# Machine-learning estimates for materials that may not exist (not first-principles results)

compound; symmetry; functional; result
Ag4Ti3O8; P21/m; ML-HSE06, on the structure from r²SCAN+U; high-frequency dielectric constant 5.53
Sr₂Al₆O₁₁; Pnnm; ML-GW (G₀W₀@r²SCAN); estimated band gap 7.36 eV